Approximate values: calculated results with some random noise added.

This section concerns magnesium at the gallium position next to phosphorus at the nitrogen position in GaN (remark: Mg_Ga–P_N can rearrange into a lower defect), whose association energy for neutral defects (energy cost of separating the pair) in approximate hybrid DFT (HSE06) is 0.6 eV.
In the case of Al_i diffusion in hexagonal BN (q=+3), the migration barrier within the (0 0 1) plane from approximate DFT (r2SCAN) is about 0.06 eV.
What does approximate r²SCAN+rVV10 with HSE06 band edges give for the CBM of PtSTe relative to MoS2 of 1L-PtSTe/1L-molybdenum disulfide? about -0.13 eV.
The approximate r²SCAN with HSE06 band edges value of the p-type Schottky barrier height for crystalline MoAlC2 on a zirconia substrate, with 7 interfacial O atoms per nm² (remark: a learned potential made the glass; doubtful) is about 3.7 eV.
[approximate r²SCAN+rVV10 with HSE06 band edges] The VBM of SnS2 relative to BiOBr for 1L-bismuth oxybromide/1L-tin disulfide (remark: this method failed a lab check: barrier for holes) is 0.40 eV.
